Neural-network predictions for known or invented materials (not first-principles results):

When tetragonal Sc₃In₂Ge (P4/mmm, #123) is calculated with ML-DFT (r2SCAN), the absorptive part of the interband relative permittivity at 2 eV is 18.3.
When orthorhombic CaRh₆Al₅ (Immm, #71) is calculated with ML-DFT (r2SCAN), the absorptive part of the interband relative permittivity at 2 eV is 17.3.